Estimated by a model fitted to DFT

Compound, Functional, Remark, Work of separation per unit area [J/m2]
CaAl4O7(100) (C2/c)/BaI2(001) (Pnma), surrogate r2SCAN+rVV10, -, 0.83
YIr2(110) (Fd-3m)/LaGaO3(100) (Pnma), surrogate r2SCAN+rVV10, this method failed a lab check: work of separation, 2.71
CdCl2(0001) (R-3m)/BiOCl(001) (P4/nmm), surrogate r2SCAN+rVV10, -, 0.16
P63/mmc Pt2Si3(0001) on Pbam Ti9Se2(100), surrogate r2SCAN+rVV10, -, 3.81